Surrogate-model predictions

With ML-estimated r2SCAN+rVV10, we obtain for orthorhombic CaSO4 (100) on cubic TbNiSb (110) a work of interfacial separation of 1 J m⁻².